Estimated by a model fitted to DFT

[estimated r2SCAN+rVV10] VH2(111) (Fm-3m)/W(111) (Im-3m) interface: interface separation energy = 3.64 J m-2
[estimated r2SCAN+rVV10] VH2(111) (Fm-3m)/4H SiC(0001)B interface (remark: this method failed a lab check: work of separation): interface separation energy = 3.53 J m-2
[estimated r2SCAN+rVV10] ThIr5(11-21) (P6/mmm)/Ga2O3(10-11) (R-3c) interface (remark: this method failed a lab check: work of separation): interface separation energy = 2.47 J m-2
[estimated r2SCAN+rVV10] GaS(0001) (P63/mmc)/Ba2PdF6(100) (Cmce) interface: interface separation energy = 0.17 J m-2
[estimated r2SCAN+rVV10] Ba(110) on NaF(110) (remark: this method failed a lab check: a work of adhesion's change between two substrates): work of interfacial separation per unit area = 0.54 J m-2
[estimated r2SCAN+rVV10] WC(11-20) (P-6m2)/Ag3Sn(021) (Pmmn) interface: interface separation energy = 2.45 J m-2
[estimated r2SCAN+rVV10] CaH2(001) (Pnma)/K2PtS2(011) (Immm) interface: interface separation energy = 0.86 J m-2
[estimated r2SCAN+rVV10] P63/mmc Mo2GaC(0001) on F-43m AlP(110) (remark: this method failed a lab check: work of separation): interface separation energy = 3.27 J m-2
[estimated r2SCAN+rVV10] Na(110) on Ti-terminated Ti3AlC2(0001) (remark: this method has passed no lab check, and failed one on pairs that react): work of interfacial separation per unit area = 1.31 J m-2
[estimated r2SCAN+rVV10] CdP2(100) (Pna21)/CaTiO3(100) (Pnma) interface: interface separation energy = 0.82 J m-2
[estimated r2SCAN+rVV10] Immm LiC(101) on R-3c GaBO3(10-11): interface separation energy = 0.81 J m-2
[estimated r2SCAN+rVV10] ZrTe(11-20) (P-6m2)/Co(0001) (P63/mmc) interface: interface separation energy = 2.58 J m-2
[estimated r2SCAN+rVV10] PtCoO2(0001) (R-3m)/Pd4Se(110) (P-421c) interface: interface separation energy = 4.56 J m-2
[estimated r2SCAN+rVV10] Ni2In3(01-11) (P-3m1)/Ni3C(10-14) (R-3c) interface: interface separation energy = 3.39 J m-2
[estimated r2SCAN+rVV10] P63/m Ti3Se4(10-10) on Pm-3m ScF3(110) (remark: this method failed a lab check: work of separation): interface separation energy = 0.83 J m-2
[estimated r2SCAN+rVV10] Sr(10-10) (P63/mmc)/MoSi2(101) (I4/mmm) interface: interface separation energy = 2.1 J m-2
[estimated r2SCAN+rVV10] Mn2Au(001) (I4/mmm)/RuGa2(001) (Fddd) interface (remark: this method failed a lab check: work of separation): interface separation energy = 2.96 J m-2
[estimated r2SCAN+rVV10] Pb(111) on Al2SiO5(001) (andalusite structure) (remark: this method failed a lab check: a work of adhesion's change between two substrates): work of interfacial separation per unit area = 0.44 J m-2
[estimated r2SCAN+rVV10] Ta(110) (Im-3m)/TbAs(100) (Fm-3m) interface: interface separation energy = 2.6 J m-2
[estimated r2SCAN+rVV10] AuSn4(110) (Ccce)/ZnWO4(111) (P2/c) interface (remark: this method failed a lab check: work of separation): interface separation energy = 0.43 J m-2
[estimated r2SCAN+rVV10] R-3 Mo3Te4(11-20) on Cmcm YGe(001): interface separation energy = 0.99 J m-2
[estimated r2SCAN+rVV10] AlN(10-10) (P63mc)/RbLuS2(10-11) (R-3m) interface: interface separation energy = 0.67 J m-2
[estimated r2SCAN+rVV10] Zr5Ge3(10-10) (P63/mcm)/NbC(100) (Fm-3m) interface: interface separation energy = 3.28 J m-2
[estimated r2SCAN+rVV10] ZrRh3(111) (Pm-3m)/MnPt(001) (P4/mmm) interface: interface separation energy = 4.22 J m-2
[estimated r2SCAN+rVV10] ZrO2(110) (Fm-3m)/CaNb2O6(010) (Pbcn) interface: interface separation energy = 2.04 J m-2
[estimated r2SCAN+rVV10] MgB2(10-11) (P6/mmm)/NbN(100) (Fm-3m) interface: interface separation energy = 2.04 J m-2
[estimated r2SCAN+rVV10] FeNi3(110) (Pm-3m)/CdS(11-20) (P63mc) interface (remark: this method failed a lab check: work of separation): interface separation energy = 1.83 J m-2
[estimated r2SCAN+rVV10] MgB2(0001) (P6/mmm)/Ni3C(10-14) (R-3c) interface: interface separation energy = 4.62 J m-2
[estimated r2SCAN+rVV10] NbAs2(001) (C2/m)/SiC2N4(110) (Pn-3m) interface (remark: this method failed a lab check: work of separation): interface separation energy = 0.88 J m-2
[estimated r2SCAN+rVV10] PtGe2(101) (Pnnm)/Be(10-11) (P63/mmc) interface: interface separation energy = 2.6 J m-2
[estimated r2SCAN+rVV10] YB4(100) (P4/mbm)/MoS2(0001) (P63/mmc) interface (remark: this method failed a lab check: work of separation): interface separation energy = 0.95 J m-2
[estimated r2SCAN+rVV10] I4/mmm Ba2ZnN2(001) on P3121 Te(10-10): interface separation energy = 0.66 J m-2